LuAl3O6 [Cm] by ML-r2SCAN → shear modulus 90 GPa